Estimates, from a fitted model

For each compound: ML-estimated E_g [eV]; ML-estimated mean atomic volume [Å³]; ML-estimated total thermal conductivity [W/mK]; ML-estimated heat of formation [eV/atom]; ML-estimated ε_0
TiBr<sub>0.1</sub>Cl<sub>2.8</sub>, 1.81 24.1 1.28 -1.86 6.0
La3TaO7, 4.29 14.93 1.32 -3.68 27.3
GaAuBr<sub>6</sub>, 1.98 32.6 0.73 -0.61 6.0
Rb<sub>3</sub>Bi<sub>2</sub>Cl<sub>9</sub>, 3.02 32.0 0.375 -1.58 12.4
K2SrS2O8, 7.74 14.08 1.43 -2.31 9.6
Lu<sub>0.04</sub>Yb<sub>0.96</sub>Se, 1.36 25.6 2.58 -2.20 12.4
CaCo<sub>0.8</sub>Ni<sub>0.2</sub>O<sub>2</sub> [P4/mmm], 2.24 12.16 3.22 -2.24 14.9
Ga<sub>0.995</sub>Si<sub>0.005</sub>Te, 1.68 30.1 7.4 -0.53 10.8